# Output of a DFT surrogate for possibly hypothetical materials

| Crystal | Space group | System | Functional | Remark | Result |
|---|---|---|---|---|---|
| amorphous Co71B23Fe6 | - | - | ML-r2SCAN | a learned potential made the glass | formation energy 0.01 eV/atom |
| monoclinic Ba4V3S10 | No. 14 | - | ML-HSE06 | - | estimated band gap 1.60 eV |
| amorphous Hf/Bi/Si-doped TeO2 (8 cation % Hf, 7 cation % Bi and 3 cation % Si) | - | - | ML-r2SCAN | a learned potential made the glass | static dielectric constant 21.2 |
| MnPd2Pt3 | P-3m1 | - | ML-r2SCAN | - | bulk modulus 210 GPa |
| orthorhombic MnCuAl2 | No. 47 | - | ML-r2SCAN | - | shear modulus 67 GPa |
| monoclinic Ni5B2 | No. 15 | - | ML-r2SCAN | - | plasma frequency 3.40 eV |
| junction between In0.0625Ga0.9375As0.75Sb0.25 and Al0.25In0.75P, pseudomorphic on InP(001) | - | - | ML-HSE06 with spin–orbit coupling | this method failed a lab check | hole barrier from the first layer into the second 0.78 eV |
| hexagonal BaHgGe | No. 186 | (10-13) slab | ML-r2SCAN | - | surface energy 0.62 J/m² |
| a-Ge-Al-Zn-O (cation ratio Ge:Al:Zn = 61:29:10) | - | - | ML-r2SCAN+rVV10 | a learned potential made the glass | Young's modulus 78 GPa |
| orthorhombic BaTbAgSe3 | No. 63 | Ag diffusing interstitially, ion charge: 1, path: the easiest | ML-HSE06 on a learned potential's paths | - | migration barrier 0.56 eV |
| rhombohedral Ti3O2Br2 | No. 166 | (01-18) slab | ML-r2SCAN | - | work function 3.37 eV |
| rhombohedral ordered Hf0.5Zr0.5O | No. 166 | (01-12) slab | ML-r2SCAN | - | adsorption energy of CO by r2SCAN -2.60 eV |